Estimates, from a fitted model

Each compound, then its ML-estimated band gap [electron volts]
Bi2Se0.8Te2.2 is 0.24
FeVS4 (C2/m) is 0.58
AgAl0.7Ga0.3Te2 is 1.8
NbNaRb2O4 (P-1) is 4.7
O2H8SCl6 is 5.3
Cu1.824Zn0.096O0.9N0.18 is 1.9
In12.04Bi13.96Te38 is 0.29
SbI (antimony monoiodide) is 0.9
Mg1.1Sb1.26Al0.54Si0.1O4 is 3.9
Ge0.4Sn0.6S2 is 2.8
AlAuO2 is 2.4
In0.6Ga0.4CuTe2 is 1.1
PdCoIn4O8 is 2.0
Tb4Ge2S3O7 is 3.2
Pb0.85Eu0.15O is 1.8
Li0.1Ni0.9O is 3.8